Surrogate-model predictions for known or invented materials (not first-principles results)

ML-r2SCAN+rVV10 run on lanthanum tin sulfide (La5Sn4S) (space group Immm, no. 71) finished: reflectivity (550 nm) = 40 %
ML-r²SCAN run on intermetallic Pt2MgGa3 (space group Imm2, no. 44) finished: reflectivity (450 nm) = 52 %
ML-r²SCAN run on KSeF6 (space group P-1) finished: vt = 1.7 km s⁻¹
ML-r²SCAN run on ordered CaIn0.8Al0.2 (space group P4/mmm, no. 123) finished: perceptual lightness L* = 82